Within ML-hybrid DFT (HSE06), Ag4AsS8Y3 (space group R-3m) is found to have an electronic permittivity of 9.
AlCuF12InPu (space group P-1) was studied in ML-DFT (r2SCAN), where its electronic permittivity equals 2.4.
Within ML-hybrid DFT (HSE06), Ba3Gd4O10Sr (space group P321) is found to have an electronic permittivity of 3.8.
Cl2CuI8Y (space group Pbam) was studied in ML-DFT (r2SCAN), where its electronic permittivity equals 5.7.
P3S3F3 (space group R-3) was studied in ML-DFT (r2SCAN), where its electronic permittivity by r2SCAN equals 3.5.
Within ML-HSE06, on the structure from r2SCAN, GdAlNb2O6 (space group Ima2) is found to have an electronic permittivity in HSE06 of 6.2.
Within ML-PBEsol+U, Ba3Se8V2 (space group P2_1/m) is found to have an electronic permittivity of 8.
Within ML-r2SCAN+U, Gd2Ni2O5 (space group Pna2_1) is found to have an electronic permittivity of 4.9.